Values estimated by a neural network for known or invented materials (not simulated directly):

Sn$_{2}$Ca (P$\bar{3}$m1) by ML-r²SCAN -> plasma energy 1.61 eV